Yb2Be2NiSi2O10 [P21/c] | ML-r2SCAN+U (remark: without LO-TO splitting) | maximum zone-center phonon frequency (no LO-TO splitting) 1067 cm^-1
FeAl₂F₉ [P3̄m1] | ML-r2SCAN+U | shear modulus G 71 GPa
a-Cr–Si–Sb–Te (16 at.% Cr, 7 at.% Si, 38 at.% Sb and 39 at.% Te) | ML-r2SCAN+rVV10 (remark: a learned potential made the glass) | Young's modulus 28.2 GPa
C₁₄H₁₅FeNO₂ [P2₁] | ML-r2SCANh | ΔEf -0.14 eV atom⁻¹
Co₂CuSnGe [Pmma] | ML-DFT-r2SCAN | ΔEf 0.02 eV atom⁻¹
SrNi₃Ge₂ [I4₁22] | ML-DFT-r2SCAN | ΔEf -0.41 eV atom⁻¹
a-WHfZnOx (W:Hf:Zn = 44:35:21) | ML-r2SCAN+rVV10 (remark: a learned potential made the glass) | Young's modulus 65 GPa
Sb₂SeO₄ [Fddd], (010) face, from the bulk band edges | ML-DFT-r2SCAN | valence band maximum below the vacuum level 5.97 eV
Rb₂PtN₂ [C2/m] | ML-DFT-r2SCAN | effective mass of a hole (m*h) 1.45 m_e
Zr [P6₃/mmc], dilute Co dopant | ML-DFT-r2SCAN | enthalpy of solution from the pure element 1.00 eV
SrAg₂Ga [Pnma] | ML-DFT-HSE06 | predicted band gap Eg 0.00 eV
Y4As2S3 [P2/m] | ML-DFT-r2SCAN | me* 0.39 m_e
BaVF₄ [P2₁/c] | ML-r2SCAN+U and HSE06 | static dielectric constant ε0 8.1
ZrSi [Pnma], (301) face | ML-DFT-r2SCAN | work function 3.72 eV
Ba/AlGaAs₂(001) Schottky junction | ML-DFT-r2SCAN | γ_int -1.98 J/m^2
amorphous Co66B24Sc10 | ML-DFT-r2SCAN (remark: a learned potential made the glass) | energy of formation ΔEf -0.09 eV atom⁻¹
Ir₂GeGa [Fm3̄m], Va_Ge× defect, Ge-rich regime | ML-DFT-r2SCAN | formation energy -0.78 eV
WRu₇ [P6̄m2], (0001) face | ML-DFT-r2SCAN | r²SCAN adsorption energy of NH₃ -1.17 eV
YS/GaAs(001) Schottky junction | ML-r2SCAN with HSE06 band edges (remark: this method failed a lab check) | electron barrier height 0.80 eV
P42/mnm TaO2(100) on I-42d CuGaS2(101), fit 2 | ML-r2SCAN+rVV10 (remark: this method failed a lab check) | work of separation (WoS) 0.86 J/m^2
Y₂CdCuRuO₉ [Cm] | ML-DFT-HSE06 | predicted band gap Eg 1.19 eV
RhSnBr₅ [P2₁], (101̄) face | ML-DFT-r2SCAN | valence band maximum below the vacuum level 6.69 eV
Cs₃(Sb₂O₂F₁₀)(SbF₆) [P1̄], (11̄0) face | ML-r2SCAN+rVV10 | valence band maximum below the vacuum level 7.81 eV
Sn₃(NO₄)F₃ [R3] | ML-DFT-r2SCAN | static dielectric constant ε0 16.7
ThZr₃H₆O₁₁ [C2], (101) face, from the bulk band edges | ML-DFT-HSE06 | valence band maximum below the vacuum level 7.41 eV
KLaO₂(101̄4) [R3̄m] on Ar(100) [Fm3̄m] | ML-r2SCAN+rVV10 with HSE06 band edges | valence-band offset (KLaO₂ minus Ar) 6.01 eV
CoSb2O4 [P42/mbc], V on Co's site | ML-DFT-HSE06 (remark: further charges may be stable) | (0/+) thermodynamic transition level above the valence band edge 2.10 eV
(B,Mg)Ox-inserted amorphous SiO₂/HfO₂ (inserted cations: 50% B, 50% Mg) | ML-DFT-r2SCAN (remark: a learned potential made the glass; this method failed a lab check; the HfO2 is largely crystalline) | gate threshold voltage shift -0.281 V
Si₂N₂O(100) [Cmc2₁]/ZrO₂(001) [P4₂/nmc] interface | ML-r2SCAN+rVV10 (remark: this method failed a lab check) | work of separation (WoS) 3.30 J/m^2
In₀.₅Al₀.₄₃₇₅Ga₀.₀₆₂₅P/AlₓGa₁₋ₓAs (x = 0.8125), pseudomorphic on GaAs(001) | ML-HSE06 + spin-orbit coupling (remark: this method failed a lab check) | valence-band offset (In₀.₅Al₀.₄₃₇₅Ga₀.₀₆₂₅P minus Al₀.₈₁₂₅Ga₀.₁₈₇₅As) -0.29 eV
SnOS [P3m1], S on Sn's site, in the growth that favours it most | ML-r2SCAN+rVV10 with HSE06 band edges (remark: further charges may be stable) | defect formation enthalpy with the Fermi energy at midgap 2.94 eV
TlW electrode on amorphous HfO₂, with 4.5 interfacial O atoms per nm² | ML-DFT-r2SCAN (remark: a learned potential made the glass; this method failed a lab check) | effective metal work function 4.57 eV